Within ML-r2SCAN+rVV10, the Ag(111)/1L antimonene junction is found to have a unrelaxed work of separation of 0.90 J/m². Within ML-r2SCAN meta-GGA, Ca2Y2AlVSeO12 [Pmmn] is found to have an electronic permittivity of 3.92. A dilute Nb dopant in Ti [#194] was studied in ML-r2SCAN meta-GGA, where its heat of solution from its element equals 0.39 eV. Within ML-r2SCAN with HSE06's shift, amorphous 36.1Al2O3–43.5HfO2–20.4SiO2 (mol%) (remark: a learned potential made the glass; this method failed a lab check) is found to have a predicted Tauc gap of 5.94 eV. SrPtO2Cl [#63] was studied in ML-HSE06 hybrid DFT, where its predicted band gap equals 1.24 eV. Within ML-HSE06 hybrid DFT, Cs8SrCa3V16O48 [P42/mmc] is found to have an electronic permittivity of 2.95. Within ML-r2SCAN meta-GGA, KSm7Ge3Te5 [P21/m] is found to have a shear modulus of 28.2 GPa. P-4m2 Ga2AsP(001) [zincblende (100)] on Pa-3 PtAs2(100) was studied in ML-r2SCAN+rVV10 (remark: this method failed a lab check), where its work of separation equals 1.49 J/m². Within ML-r2SCAN meta-GGA, BBiO3 [R3m] is found to have a bulk modulus of 69 GPa. Within ML-r2SCAN meta-GGA, a (112)-oriented NdRh2B2C surface [#139] is found to have a work function of 4.04 eV. Within ML-r2SCAN with HSE06 band edges, the Fe_{Al} defect in Bi2Al4O9 [#55] (remark: further charges may be stable) is found to have a transition level above valence band (0/-1) of 3.68 eV. CoCr2VO8 [Cmmm] was studied in ML-r2SCAN+U, where its plasma frequency equals 1.38 eV. BaSeO2(SO4) [P-1] was studied in ML-r2SCAN meta-GGA, where its predicted band gap equals 4.51 eV. a (12-1)-oriented AlP surface [#2] (from the bulk band edges) was studied in ML-r2SCAN+rVV10, where its ionization energy equals 5.88 eV. Within ML-r2SCAN+rVV10 with HSE06 band edges, Cu2WS4(001) [I-42m]/Cs2S(100) [Pnma] is found to have a valence offset (film less substrate) of -1.36 eV. Within ML-HSE06 hybrid DFT, Na2Te [#62] is found to have a predicted band gap of 2.58 eV. amorphous Hf60Al40 oxynitride with 27% N was studied in ML-r2SCAN+rVV10 (remark: a learned potential made the glass), where its formation energy equals -2.96 eV/atom. Within ML-r2SCAN meta-GGA, La2Pt5Cu5 [#47] is found to have a plasma frequency of 4.05 eV. Within ML-r2SCAN meta-GGA, Zr3SnMo8O32 [#5] is found to have an electronic permittivity by r2SCAN of 4.04. Within ML-vdW-DF-cx, Y2AgMo6Se12 [R-3] is found to have a predicted band gap of 0.00 eV. Within ML-r2SCAN meta-GGA, the (10-14) surface of Mo7Ge6 [R-3m] is found to have a work function of 4.44 eV. Sc2Si2O7 [#14] was studied in ML-r2SCAN meta-GGA, where its electron effective mass equals 4.0 electron masses. Within ML-HSE06 + SOC, the junction between In0.1875Ga0.8125As0.0625Sb0.9375 and In0.625Al0.375As0.875Sb0.125 grown on GaSb(001) (remark: this method failed a lab check) is found to have a hole barrier from the first layer into the second of 0.58 eV. the junction between CdMgSe (Cd fraction 0.125) and In0.0625Al0.8125Ga0.125As0.1875Sb0.8125 grown on GaSb(110) was studied in ML-HSE06 + SOC (remark: this method failed a lab check), where its hole barrier from the first layer into the second equals -2.01 eV. Within ML-HSE06 + SOC, In0.1875Al0.25Ga0.5625As/Hg0.125Cd0.75Mg0.125S on GaAs(001) (remark: this method failed a lab check) is found to have a hole barrier from the first layer into the second of 1.29 eV. Within ML-r2SCAN+rVV10, amorphous B31Ga34S35 (remark: a learned potential made the glass) is found to have a formation energy of -0.32 eV/atom. Within ML-r2SCAN+rVV10, AuSBr [P21/c] (temperature: 300) is found to have a mean lattice thermal conductivity with one isotope of each element at 300 K by the Boltzmann equation in r2SCAN of 2.38 W/(m K). a-As42Hf26Se32 was studied in ML-r2SCAN meta-GGA (remark: a learned potential made the glass), where its static dielectric constant equals 17.9. The (11-23) surface of Sr4RuO6 [R-3c] was studied in ML-r2SCAN+rVV10, where its surface energy equals 1.26 J/m². Within ML-r2SCAN meta-GGA, TiV3Sn6Pt12 [#12] is found to have a plasma frequency of 2.05 eV. Within an ML model of a dielectric-dependent hybrid + SOC, the junction between Sr0.5Pb0.5SnO3 and SrSnO3 grown on BaSnO3(001) (remark: this method failed a lab check) is found to have an electron barrier from the first layer into the second of -0.12 eV. The (20-1) surface of Na4Ca3Si2N6 [C2/m] was studied in ML-r2SCAN meta-GGA, where its ionization energy equals 2.26 eV.